Surrogate-model predictions

Q: What does ML-r2SCAN+rVV10 give for tetragonal Hf2Si(101) deposited on orthorhombic Ru5Si3(100)?
A: The work per unit area to separate the interface into two free surfaces is 4.98 J m-2.

Task: estimate the ML-r2SCAN+rVV10 result for cubic NiSi2(111) deposited on cubic K2O(111) (remark: this method failed a lab check: work of separation).
Answer: work per unit area to separate the interface into two free surfaces 0.59 J m-2

Task: estimate the ML-r2SCAN+rVV10 result for tetragonal MgF2(100) deposited on cubic NaF(100).
Answer: work per unit area to separate the interface into two free surfaces 0.27 J m-2

Task: estimate the ML-r2SCAN+rVV10 result for P212121 As2O5(100) on R-3m TlBiS2(10-14).
Answer: work per unit area to separate the interface into two free surfaces 1.27 J m-2

Q: What does ML-r2SCAN+rVV10 give for Fm-3m Cu(111) on Pm-3m CoGa(110)?
A: The work per unit area to separate the interface into two free surfaces is 3.21 J m-2.

Task: estimate the ML-r2SCAN+rVV10 result for cubic Ti3AlC(100) deposited on rhombohedral NaYS2(0001) (remark: this method failed a lab check: work of separation).
Answer: work per unit area to separate the interface into two free surfaces 0.53 J m-2

Q: What does ML-r2SCAN+rVV10 give for hexagonal BeO(10-10) deposited on rhombohedral KErS2(10-14)?
A: The work per unit area to separate the interface into two free surfaces is 0.83 J m-2.

Q: What does ML-r2SCAN+rVV10 give for Cmcm ZrSi(111) on P6/mmm LaZn5(10-10)?
A: The work per unit area to separate the interface into two free surfaces is 2.38 J m-2.

Q: What does ML-r2SCAN+rVV10 give for hexagonal YSi2(10-11) deposited on cubic HfC(100)?
A: The work per unit area to separate the interface into two free surfaces is 1.73 J m-2.

Task: estimate the ML-r2SCAN+rVV10 result for orthorhombic TiB(001) deposited on cubic Pd(100).
Answer: work per unit area to separate the interface into two free surfaces 4.88 J m-2

Q: What does ML-r2SCAN+rVV10 give for Pnnm Pd2B(101) on Pnnm PtO2(010) (remark: this method failed a lab check: work of separation)?
A: The work per unit area to separate the interface into two free surfaces is 2.31 J m-2.

Task: estimate the ML-r2SCAN+rVV10 result for orthorhombic ScSi(010) deposited on cubic Ta(111).
Answer: work per unit area to separate the interface into two free surfaces 3.36 J m-2

Task: estimate the ML-r2SCAN+rVV10 result for hexagonal Ta2AlC(0001) deposited on orthorhombic HfSi(110).
Answer: work per unit area to separate the interface into two free surfaces 4.03 J m-2

Task: estimate the ML-r2SCAN+rVV10 result for SnSe(100) [Pnma] deposited on cubic CdS(110).
Answer: work per unit area to separate the interface into two free surfaces 0.4 J m-2

Task: estimate the ML-r2SCAN+rVV10 result for Cd(0001) on a Sn-terminated SrSnO3(010) (orthorhombic perovskite type) substrate (remark: this method failed a lab check: a work of adhesion's change between two substrates).
Answer: reversible work per unit area to separate the interface into two free surfaces 1.06 J m-2

Task: estimate the ML-r2SCAN+rVV10 result for tetragonal Hf2Ge(101) deposited on cubic RbCaF3(110) (remark: this method failed a lab check: work of separation).
Answer: work per unit area to separate the interface into two free surfaces 0.99 J m-2

Q: What does ML-r2SCAN+rVV10 give for P-3m1 Ge2As2Te5(0001) on Cmcm MgTi2O5(001)?
A: The work per unit area to separate the interface into two free surfaces is 0.35 J m-2.

Task: estimate the ML-r2SCAN+rVV10 result for cubic V3Sb(110) deposited on cubic Pt(111).
Answer: work per unit area to separate the interface into two free surfaces 6.28 J m-2

Q: What does ML-r2SCAN+rVV10 give for Fd-3m Ge(110) on P63mc ZnO(11-20)?
A: The work per unit area to separate the interface into two free surfaces is 1.55 J m-2.

Q: What does ML-r2SCAN+rVV10 give for tetragonal BaTiO3(110) deposited on hexagonal YSF(10-10)?
A: The work per unit area to separate the interface into two free surfaces is 1.17 J m-2.

Task: estimate the ML-r2SCAN+rVV10 result for orthorhombic IrGe(001) deposited on cubic NbRh3(100).
Answer: work per unit area to separate the interface into two free surfaces 4.04 J m-2

Q: What does ML-r2SCAN+rVV10 give for cubic Li(110) deposited on cubic BaMoO3(100)?
A: The work per unit area to separate the interface into two free surfaces is 1.9 J m-2.

Q: What does ML-r2SCAN+rVV10 give for cubic ThP(100) deposited on hexagonal Si3N4(10-10) (remark: this method failed a lab check: work of separation)?
A: The work per unit area to separate the interface into two free surfaces is 2.05 J m-2.

Task: estimate the ML-r2SCAN+rVV10 result for rhombohedral PtCoO2(0001) deposited on rhombohedral BiI3(0001) (remark: this method failed a lab check: work of separation).
Answer: work per unit area to separate the interface into two free surfaces 1.68 J m-2

Q: What does ML-r2SCAN+rVV10 give for W(110) on a PtCoO2(01−12) (delafossite type) substrate (remark: this method has passed no lab check, and failed one on pairs that react)?
A: The reversible work per unit area to separate the interface into two free surfaces is 3.97 J m-2.

Task: estimate the ML-r2SCAN+rVV10 result for P63/mmc Ti3AlC2(0001) on R-3m MgB9N(0001) (remark: this method failed a lab check: work of separation).
Answer: work per unit area to separate the interface into two free surfaces 3.51 J m-2

Task: estimate the ML-r2SCAN+rVV10 result for cubic CsHgF3(110) deposited on cubic ZnS(110).
Answer: work per unit area to separate the interface into two free surfaces 0.98 J m-2

Task: estimate the ML-r2SCAN+rVV10 result for Fe(110) on TaN(11−20) (ε-TaN structure) (remark: this method has passed no lab check, and failed one on pairs that react).
Answer: reversible work per unit area to separate the interface into two free surfaces 3.18 J m-2

Task: estimate the ML-r2SCAN+rVV10 result for hexagonal Sc5Ge3(0001) deposited on cubic CoGa(110).
Answer: work per unit area to separate the interface into two free surfaces 2.52 J m-2

Task: estimate the ML-r2SCAN+rVV10 result for orthorhombic SrCaSn(100) deposited on orthorhombic MgGeN2(100).
Answer: work per unit area to separate the interface into two free surfaces 1.53 J m-2

Task: estimate the ML-r2SCAN+rVV10 result for P212121 BaGeO3(001) on P212121 BaSiO3(001).
Answer: work per unit area to separate the interface into two free surfaces 1.21 J m-2

Q: What does ML-r2SCAN+rVV10 give for Pt(111) on B-ended ZrB2(0001) (aluminium diboride structure) (remark: this method has passed no lab check, and failed one on pairs that react)?
A: The reversible work per unit area to separate the interface into two free surfaces is 4.69 J m-2.